## Ga₇S₅₇Si₉Te₂₇ glass
an ML model of a learned potential results
volumetric mass density: 3.4 g/cm³